Provenance: each value below was estimated by a machine-learned model emulating the named method, and none was calculated or measured. Some random noise has been added.

For a substitutional Br impurity at the O site complexed with a substitutional As impurity at the Mg site in rock-salt MgO, the complex binding energy (> 0 is attractive) for neutral defects expected from ML-HSE06 is about 0.1 eV.
Entry for a cobalt interstitial complexed with a substitutional chlorine impurity in Si (silicon): ML-HSE06 binding energy (positive if they attract) (between neutral defects) = 1.7 eV.
Going by ML-HSE06, the binding energy (positive if they attract) (between neutral defects) for the Pd-Sb pair (PdSi–SbGe) in zinc-blende SiGe (#216, an ordered alloy) should be about 1.84 eV.
ML-r²SCAN puts the interfacial dopant segregation energy for substitutional As on the Si site at the plane of contact between YRh2 (relaxed from COD 1537870) and silicon (001) (remark: an idealized interface) at -0.9 eV.
What does ML-r²SCAN give for the relaxed separation work (lower of the values for leaving the impurity on the film or on the substrate) of tungsten (110)/tungsten carbide-structured tantalum nitride (10-10) with 3.6e14 H atoms per square centimetre between film and substrate (remark: not checked against measurements)? about 2.03 J m⁻².
For the binding energy (neutral pair from neutral constituents, positive means attraction) for interstitial Ag next to interstitial Cu in HfSiO4 (I41/amd), the ML-HSE06 value is about 0.29 eV.
For the S_i defect located at the Si3Ge (001)/a-Al2O3 boundary (remark: an idealized interface; a learned potential made the glass), the segregation energy (negative when the best interface site is more stable than a site inside the semiconductor) at the ML-r²SCAN level of theory is -0.6 eV.
Q: What is the ML-HSE06 full dissociation energy (cost of separating the cluster into a vacancy and individual dopants, all neutral) for a cluster of one Ga and two Se substituted next to a vacancy in α-Ge? A: about 5.3 eV.
This section concerns the complex formed by Bi at the O position and an interstitial vanadium atom in cassiterite (SnO2), whose E_bind (neutral defects, positive means attraction) in ML-HSE06 is 0.73 eV.
The ML-HSE06 data give the binding energy (positive if they attract) (between neutral defects) for the Hf–Fe complex (Hf_Ge–Fe_i) in zinc-blende SiGe (an ordered alloy) as about 1.23 eV.
The table lists the ML-r²SCAN interfacial segregation energy (energy at the preferred interface site, taking the semiconductor interior as zero) for an extra Ag atom between lattice sites placed at the Ti5Ge3-on-germanium (001) interface (remark: an idealized interface) as -2.40 eV.
According to ML-r²SCAN, the segregation energy (best interface site versus semiconductor bulk, negative values favour pile-up) for one C atom in an interstitial position located at the silicon (001)/gallium boundary (remark: an idealized interface) equals about -1.71 eV.
ML-r²SCAN predicts the bulk-to-interface transfer energy (dopant energy at the best interface site minus that in the semiconductor) for the iridium/SiGe (110) interface with a single Sn atom replacing Si (remark: an idealized interface) to be -0.26 eV.
Question: For Bi_{O}-Ag_{La} in rhombohedral LaAlO₃ (R3̄c, no. 167), what is the Eb for neutral defects (positive means attraction) in ML-HSE06? Answer: 4.2 eV.
The ML-HSE06 value of the interstitial binding energy (relative to the existing neutral cluster and a distant neutral interstitial, positive if bound) for the Zn interstitial attached to the dopant-decorated vacancy P3V in elemental silicon (Si) is 5.0 eV.
